ML-r2SCAN gives La2Dy2Co2Sn5Rh2 (space group P2) a modulus of rigidity of 41.3 GPa. ML-r2SCAN predicts that a dilute W solute in Ti (space group P4132) has a solution enthalpy referenced to the pure solute element of 0.55 eV. ML-r2SCAN with hybrid band edges gives amorphous Si0.9Zn0.1O1.9 on InP (remark: a learned potential made the glass; this method failed a lab check) a conduction-edge offset (Si0.9Zn0.1O1.9 relative to InP) of 3.90 eV. ML-HSE06 gives Ca_O in Ge3O4 (space group P4_2/mbc) (remark: further charges may be stable) a (0/−) thermodynamic transition level above the valence band edge of 1.81 eV. ML-r2SCAN+D4 gives the (100) surface of As4S3 (space group Pnma) an ionization energy of 5.94 eV. ML-r2SCAN+rVV10 gives Sc15Ag4Bi5Se24S8 (space group F-43m) a bulk modulus K of 64 GPa. ML-r2SCAN+rVV10 gives amorphous Si50Sr44B6 oxide (remark: a learned potential made the glass) a modulus of elasticity of 60 GPa. ML-r2SCAN predicts that the La-Pt-Au-Nb compound LaPtAuNb2 (space group P4/nmm) has a Drude plasma frequency of 3.78 eV. ML-r2SCAN gives the Mg-In-Au compound Mg6In5Au5 (space group P-31m) a bulk modulus K of 68 GPa. ML-r2SCAN gives a crystalline Ti3Mo gate electrode on amorphous ZrO2 (remark: a learned potential made the glass; this method failed a lab check) an effective metal work function of 3.60 eV. ML-r2SCAN with HSE06 band edges predicts that Se_Te in CuGaTeSe (space group Cc) (in the growth limit that most favours this defect) (remark: further charges may be stable) has an E_form (EF at midgap) of 0.03 eV. ML-r2SCAN predicts that paired Nb-on-K and K-on-Nb antisites in K2Nb3F9 (potassium niobium fluoride) (space group C2/m) (charge: 0) has a formation energy of a close antisite pair of 4.45 eV.